Estimates, from a fitted model

For each compound: ML-estimated work function [electron-volts]; ML-estimated Debye characteristic temperature [K]; ML-estimated formation enthalpy per atom [eV/atom]
RbRu2As2, 1.54, 219, -0.46
Cu7P6H4O24, 5.99, 417, -1.77
Hf0.2Ti0.8C0.96 (Fm-3m), 4.30, 772, -0.98
Ta3BiTe6, 4.87, 165, -0.41
ZnCdC4(ON)4, 5.31, 284, -0.61
MnSbS3, 5.04, 244, -0.58
Br0.4Cl0.6, 5.40, 131, -0.12
Zn0.2Sn0.8, 4.27, 198, -0.03
NaOs2S2 (I4/mmm), 3.42, 221, -0.47
CuBrCO, 4.93, 175, -0.54
GeAu5, 4.97, 139, 0.03
NiPdS2, 5.36, 305, -0.46
KFeAs, 2.15, 242, -0.40
CrS2, 5.07, 382, -0.76
LaGeSb, 3.77, 266, -0.91
Ti0.3Au0.7, 4.81, 234, -0.37